Within ML-r²SCAN, CrCa7(HfO3)16 (space group P-1) is found to have a largest atomic magnetic moment of 1.57 μ_B.